Surrogate-model predictions

ML-estimated HSE gives the Cd-F pair (Cd_Si–Fᵢ) in hafnon (hafnium silicate) a complex binding energy (n-type limit, EF = Ec, > 0 is attractive) of -0.39 eV.

ML-estimated HSE gives the B-C pair (B_In–C_In) in zinc blende indium phosphide [F4̄3m] (remark: shallow levels aren't counted) a (+/−) thermodynamic transition level below the conduction band edge of 0.06 eV.

ML-predicted HSE predicts that the H-N pair (Hᵢ–Nᵢ) in monoclinic zirconia [P2₁/c] has a complex binding energy (EF = Ev + Eg/2, > 0 is attractive) of 1.02 eV.

ML-HSE predicts that F on O's site next to Sr on La's site in hexagonal La2O3 [P-3m1] (remark: shallow levels aren't counted) has a (+/0) thermodynamic transition level above the valence band edge of 0.45 eV.

ML-HSE gives the Al-N pair (Al_Cd–Nᵢ) in cubic cadmium telluride a complex binding energy (neutral defects, > 0 is attractive) of 1.72 eV.

ML-estimated HSE gives the Na-Y pair (Na_Hf–Y_Zr) in monoclinic HZO [Pc] (ordered arrangement of the alloy atoms) a complex binding energy (neutral defects, > 0 is attractive) of 0.86 eV.

estimated HSE gives the Ta-Cu pair (Ta_Hf–Cuᵢ) in m-hafnium oxide (remark: shallow levels aren't counted) a (+/0) thermodynamic transition level above the valence band edge of 4.68 eV.

ML-HSE predicts that Be on Si's site next to interstitial O in α-quartz SiO2 [P3221] (remark: shallow levels aren't counted) has a donor ionization energy (+/0) of 6.63 eV.

ML-estimated r²SCAN predicts that He interstitial migration in β-gallium oxide (2+ charge state) has a migration barrier of 0.76 eV.

ML-estimated HSE predicts that the Ca-F pair (Ca_Si–F_C) in 4H-silicon carbide (remark: shallow levels aren't counted) has an acceptor ionization energy (0/−) of 1.98 eV.

ML-predicted HSE predicts that the As-La pair (As_Ge–La_Ge) in rutile germanium dioxide [P4₂/mnm] (remark: shallow levels aren't counted) has a (+/0) thermodynamic transition level above the valence band edge of 0.61 eV.

surrogate r²SCAN gives Hf interstitial migration in orthorhombic disilicon dinitride oxide (neutral charge state) a migration barrier of 1.11 eV.

estimated HSE gives the As-vacancy pair (As_Mg–V_O) in cubic magnesium oxide [Fm3̄m] a complex binding energy (As_Mg⁺ + V_O⁰ ⇌ (As_Mg-V_O)⁺, > 0 is attractive) of 1.41 eV.

surrogate HSE gives In on Si's site next to P on Si's site in β-Si3N4 [P63/m] (remark: shallow levels aren't counted) a donor ionization energy (+/0) of 5.76 eV.

estimated HSE predicts that Cd on Al's site next to Te on O's site in α-Al2O3 [R-3c] has a complex binding energy (EF = Ev + Eg/2, > 0 is attractive) of 0.3 eV.

surrogate HSE gives an Al-vacancy complex (Al_Si–V_Si) in silicon-I a complex binding energy (Al_Si⁻ + V_Si⁻ ⇌ (Al_Si-V_Si)²⁻, > 0 is attractive) of 0.83 eV.

ML-HSE gives the B-S pair (B_Si–S_Si) in zinc blende SiGe (ordered arrangement of the alloy atoms) a complex binding energy (B_Si⁻ + S_Si⁰ ⇌ (B_Si-S_Si)⁻, > 0 is attractive) of 0.12 eV.

ML-estimated r²SCAN predicts that Mn interstitial migration in wurtzite zinc oxide (3+ charge state) has a migration barrier of 0.86 eV.

surrogate HSE predicts that the S-Se pair (S_C–Se_C) in cubic carbon [Fd3̄m] (remark: shallow levels aren't counted) has a (2+/+) thermodynamic transition level above the valence band edge of 2.34 eV.

ML-predicted HSE predicts that Li on Mo's site next to interstitial H in 2H-MoS2 [P63/mmc] has a complex binding energy (neutral defects, > 0 is attractive) of 2.14 eV.

surrogate HSE predicts that the Be-Na pair (Be_Ga–Naᵢ) in CuAu-type InGaAs₂ (ordered arrangement of the alloy atoms) has a complex binding energy (Be_Ga⁻ + Naᵢ⁺ ⇌ (Be_Ga-Naᵢ)⁰, > 0 is attractive) of 0.33 eV.

ML-HSE predicts that Mg on Ca's site next to Mg on Ca's site in CaF2 [Fm-3m] has a complex binding energy (neutral defects, > 0 is attractive) of 0.16 eV.

ML-estimated r²SCAN predicts that V_F-mediated O_F diffusion in orthorhombic yttrium fluoride (2- charge state) has a migration barrier of 1.45 eV.

ML-estimated r²SCAN predicts that O interstitial migration in zinc blende gallium arsenide (neutral charge state) has a migration barrier of 1.96 eV.